In place of calculations or measurements, all entries below give a machine-learned model's estimate of what the named method would yield. Some random noise has been added.

Based on ML-estimated r²SCAN+rVV10, the work of separation (relaxed separated slabs minus the joined interface, per unit area, with the impurity on its preferred side) for an interface holding an amount of Si equivalent to 1.25 ML between Pb(001) and Ti2N(111) (remark: this method has passed no lab check, and failed one on pairs that react) is estimated at 0.9 J/m2.
In the case of the Cd(0001)/B-terminated ScB2(11-21) junction incorporating N at a dose of 1.3e15 cm^-2 (remark: not checked against measurements), the relaxed separation work (lower of the values for leaving the impurity on the film or on the substrate) from ML-estimated r2SCAN is 0.7 J/m2.
The predicted relaxed work of separation for Be(0001) on B-terminated TaB2(0001) with H at 6.9 atoms per nm² where the two meet (remark: not checked against measurements), using ML-estimated r2SCAN, is about 0.4 J/m2.
The ML-estimated r2SCAN functional places the work of separation (relaxed separated slabs minus the joined interface, per unit area, with the impurity on its preferred side) for Ag(111) on W2C(101) with 9.4 atoms of Ti per square nanometre trapped beneath the film (remark: not checked against measurements) at about 2.8 J/m2.
The short answer is that the ML-estimated r²SCAN+rVV10 work of separation (relaxed separated slabs minus the joined interface, per unit area, with the impurity on its preferred side) for an interface holding Si at 2.9 atoms per nm² between NiAl(110) and N-terminated ε-TaN-type TaN(11-21) (remark: this method has passed no lab check, and failed one on pairs that react) is 2.5 J/m2.
Turning to a layer of Au(111) on a substrate of HfN(110) with Mg at an areal density of 2.8 nm^-2 sandwiched between them (remark: not checked against measurements), the ML-estimated r2SCAN relaxed separation work amounts to about 2.5 J/m2.
The entry for Rh(001) bonded to CaTiO3(100) with an amount of C equivalent to 0.25 ML in between (remark: this method failed a lab check: a work of adhesion's change between two substrates) records the ML-estimated r²SCAN+rVV10 work of separation as 1.0 J/m2.
The ML-estimated r²SCAN+rVV10 data give the relaxed separation energy per unit area for the Cr(110)/Ta2C(0001) stack with 1.1e15 atoms/cm² of Ti between the layers (remark: this method has passed no lab check, and failed one on pairs that react) as 4.25 J/m2.
For the relaxed film-substrate work of separation of Ag(111) bonded to NiGe(111) with Cl at 0.73 monolayer coverage in between (remark: not checked against measurements), ML-estimated r2SCAN yields 0.8 J/m2.
For the Au(111)/TiN(110) interface with 0.15 ML of B (remark: this method has passed no lab check, and failed one on pairs that react), the work of separation (relaxed, with the impurity staying on whichever surface gives the lower energy) at the ML-estimated r²SCAN+rVV10 level of theory is about 2.34 J/m2.
Modelling Ag(111) deposited over C at a coverage of 2/3 ML on W2C(101) (remark: not checked against measurements) with ML-estimated r2SCAN, one finds that the relaxed adhesion energy (work per area to split the interface, minimized over which surface keeps the impurity) is 1.1 J/m2.
The ML-estimated r2SCAN result for the impurity-modified work of separation of the Sn(100)/rock salt-type TaN(001) boundary decorated with an amount of C equivalent to 0.90 ML (remark: not checked against measurements) is about 0.61 J/m2.
For the Au(111)/LiNbO3(11-20) junction incorporating O at a dose of 8.6e14 cm^-2 (remark: not checked against measurements), we find the ML-estimated r2SCAN relaxed work of separation (impurity left on the energetically preferred surface) to be 0.6 J/m2.
